Fm-3m Co2MnAl(100) on Fm-3m CaS(100); ML-r2SCAN+rVV10 (remark: this method failed a lab check); separation work 1.30 J/m2
Pnnm CaBr2(010) on C2/m AlNbO4(20-1); ML-r2SCAN+rVV10 (remark: this method failed a lab check); separation work 0.44 J/m2